Rough figures, taken from calculations and perturbed at random

Compound, Symmetry, Case, Functional, Thermodynamic 0/-1 level above the valence band [eV]
monoclinic HfO2, P21/c, Ca on Hf's site next to interstitial Cu, approximate HSE06, 3.26